Neural-network predictions for possibly hypothetical materials:

Formula & Functional & Remark & Result \\
\hline
Al (001)/β-YF3-structured YF$_3$ (010) & ML-r2SCAN+rVV10 with HSE06 band edges & - & electron barrier height 3.25 eV \\
Nb$_2$RbF$_{12}$ bilayer & ML-r2SCAN+rVV10 & this method failed a lab check & work of separation 0.264 J m⁻² \\